Machine-learning estimates, not calculations

Crystal, Method, Remark, W_sep [J m⁻²]
TiH2(101)/YSF(0001) junction, surrogate r²SCAN+rVV10, this method failed a lab check: work of separation, 0.65
KBr(110)/Na2O(110) junction, surrogate r²SCAN+rVV10, -, 0.49
Ru4Si3(001)/Al(100) junction, surrogate r²SCAN+rVV10, -, 3.32
Ta2GaC(0001)/V3Si(110) junction, surrogate r²SCAN+rVV10, -, 4.81
Hf3Te2(001)/LaTe(100) junction, surrogate r²SCAN+rVV10, -, 0.62
Fe(100)/NaH(100) junction, surrogate r²SCAN+rVV10, this method failed a lab check: work of separation, 1.22
PdSi(101)/ZrSi2(010) junction, surrogate r²SCAN+rVV10, -, 2.88
P63mc CdS(0001)A on P-3m1 La2O2Se(0001), surrogate r²SCAN+rVV10, -, 0.94